SrMoO4 (space group P2/c), O vacancy, in the growth that favours it most by ML-r2SCAN with HSE06 band edges (remark: further charges may be stable) → formation energy with Fermi level in mid gap -0.26 eV
niobium oxynitride (space group C2/m), H_i center by an ML model of the study of a defect (r2SCAN, against HSE06's band edges) (remark: further charges may be stable) → defect's formation energy in mid-gap, under the growth that favours it -0.05 eV
ordered Sn0.875Ge0.125O2 (space group Immm), F_O center by an ML model of the study of a defect (r2SCAN, against HSE06's band edges) (remark: further charges may be stable) → defect's formation energy in mid-gap, under the growth that favours it -1.09 eV
CaPtO3 (calcium platinum oxide) (space group Pnma), V_O center by an ML model of the study of a defect (r2SCAN, against HSE06's band edges) (remark: further charges may be stable) → defect's formation energy in mid-gap, under the growth that favours it 1.82 eV
Hf2Ga5Au3S10 (hafnium gallium gold sulfide) (space group P21), Sb_Ga center, in the growth that favours it most by ML-r2SCAN with HSE06 band edges (remark: further charges may be stable) → formation energy with Fermi level in mid gap 1.17 eV
Hf2N2S (space group P-3m1), C_N center, in the growth that favours it most by ML-r2SCAN with HSE06 band edges (remark: further charges may be stable) → formation energy with Fermi level in mid gap 1.58 eV
SnZn3V3TiO16 (space group P2), Zn_i center, in the growth that favours it most by ML-r2SCAN with HSE06 band edges (remark: further charges may be stable) → formation energy with Fermi level in mid gap 0.72 eV
CuZn2GaTe4 (copper zinc gallium telluride) (space group Pmn21), H_i center by an ML model of the study of a defect (r2SCAN, against HSE06's band edges) (remark: further charges may be stable) → defect's formation energy in mid-gap, under the growth that favours it 1.90 eV
IrAs3 (space group Im-3), S on As's site, in the growth that favours it most by ML-r2SCAN with HSE06 band edges (remark: further charges may be stable) → formation energy with Fermi level in mid gap 0.78 eV
AlZn6Mg8CuTe16 (space group I-42m), Li_Mg center by an ML model of the study of a defect (r2SCAN, against HSE06's band edges, with one trapped carrier's self-interaction removed) (remark: further charges may be stable) → defect's formation energy in mid-gap, under the growth that favours it 0.00 eV
La2ZnS4 (lanthanum zinc sulfide) (space group Pnma), La_i center, in the growth that favours it most by ML-r2SCAN with HSE06 band edges (remark: further charges may be stable) → formation energy with Fermi level in mid gap 0.74 eV
MgBeSi2P4 (space group I-4), B on Si's site by an ML model of the study of a defect (r2SCAN, against HSE06's band edges) (remark: further charges may be stable) → defect's formation energy in mid-gap, under the growth that favours it 1.44 eV
ordered In0.5Ga0.5P (space group P-4m2), Li_Ga center by an ML model of the study of a defect (r2SCAN, against HSE06's band edges) (remark: further charges may be stable) → defect's formation energy in mid-gap, under the growth that favours it 1.08 eV
CsTa3O12S2 (space group P-3m1), B_i center, in the growth that favours it most by ML-r2SCAN with HSE06 band edges (remark: further charges may be stable) → formation energy with Fermi level in mid gap 0.48 eV
ThZr3S8 (thorium zirconium sulfide) (space group Pc), Zr_i center, in the growth that favours it most by ML-r2SCAN+rVV10 with HSE06 band edges (remark: further charges may be stable) → formation energy with Fermi level in mid gap -0.91 eV
Ca5Zn2Sn2As10 (calcium zinc tin arsenide) (space group P-1), H_i center, in the growth that favours it most by ML-r2SCAN with HSE06 band edges (remark: further charges may be stable) → formation energy with Fermi level in mid gap 1.23 eV